ML estimates (not first-principles results):

a-Ti0.65W0.27B0.08
functional: ML-r2SCAN
remark: a learned potential made the glass
density ρ: 8.47 g/cm³

amorphous Hf52La37Zn11 oxide
functional: ML-r2SCAN+rVV10
remark: a learned potential made the glass
density ρ: 7.85 g/cm³

melt-quenched amorphous LaAlScOx (La:Al:Sc = 53:32:15)
functional: ML-r2SCAN+rVV10
remark: a learned potential made the glass
density ρ: 5.16 g/cm³

melt-quenched amorphous S0.58Si0.25Ge0.17
functional: ML-r2SCAN+rVV10
remark: a learned potential made the glass
density ρ: 2.39 g/cm³

a-Co0.55B0.31Zr0.14
functional: ML-r2SCAN
remark: a learned potential made the glass
density ρ: 7.66 g/cm³

amorphous Sn82Bi12Zn6 oxide
functional: ML-r2SCAN+rVV10
remark: a learned potential made the glass
density ρ: 6.77 g/cm³

melt-quenched amorphous Te0.85Al0.15Ox
functional: ML-r2SCAN+rVV10
remark: a learned potential made the glass
density ρ: 5.28 g/cm³

melt-quenched amorphous Lu0.46Hf0.38Si0.16Ox
functional: ML-r2SCAN+rVV10
remark: a learned potential made the glass
density ρ: 8.29 g/cm³

melt-quenched amorphous La0.46Ti0.41Al0.07Hf0.06Ox
functional: ML-r2SCAN+rVV10
remark: a learned potential made the glass
density ρ: 5.45 g/cm³

amorphous Ni66Al16P10Ti8 oxide
functional: ML-r2SCAN+rVV10
remark: a learned potential made the glass
density ρ: 4.48 g/cm³

amorphous Ti47Cu39Zn14 oxide
functional: ML-r2SCAN+rVV10
remark: a learned potential made the glass
density ρ: 4.79 g/cm³

amorphous Si25Sb11As14Te50
functional: ML-r2SCAN+rVV10
remark: a learned potential made the glass
density ρ: 4.76 g/cm³

glassy Si0.41La0.24B0.23Al0.12O1.28N0.28
functional: ML-r2SCAN+rVV10
remark: a learned potential made the glass
density ρ: 3.68 g/cm³

amorphous Sb12Te50Se38
functional: ML-r2SCAN+rVV10
remark: a learned potential made the glass
density ρ: 5.38 g/cm³

a-Fe0.67Zr0.24B0.09
functional: ML-r2SCAN
remark: a learned potential made the glass
density ρ: 7.22 g/cm³

a-Fe0.78B0.15Co0.07
functional: ML-r2SCAN
remark: a learned potential made the glass
density ρ: 7.51 g/cm³

a-Cu0.59Zr0.19Si0.12Au0.1
functional: ML-r2SCAN
remark: a learned potential made the glass
density ρ: 8.90 g/cm³

amorphous B57Mg29Fe14 oxide
functional: ML-r2SCAN+rVV10
remark: a learned potential made the glass
density ρ: 2.75 g/cm³

melt-quenched amorphous Sb0.46Te0.36P0.18
functional: ML-r2SCAN+rVV10
remark: a learned potential made the glass
density ρ: 5.63 g/cm³

melt-quenched amorphous As0.51S0.34Si0.15
functional: ML-r2SCAN+rVV10
remark: a learned potential made the glass
density ρ: 3.31 g/cm³

amorphous Fe77B10Si13
functional: ML-r2SCAN
remark: a learned potential made the glass
density ρ: 7.07 g/cm³

amorphous Ta44Al39Ca17 oxynitride with 27% N
functional: ML-r2SCAN+rVV10
remark: a learned potential made the glass
density ρ: 6.07 g/cm³

melt-quenched amorphous Hf0.42Nb0.35Si0.12Mg0.11Ox
functional: ML-r2SCAN+rVV10
remark: a learned potential made the glass
density ρ: 6.14 g/cm³

melt-quenched amorphous S0.52Ge0.32Si0.16
functional: ML-r2SCAN+rVV10
remark: a learned potential made the glass
density ρ: 2.94 g/cm³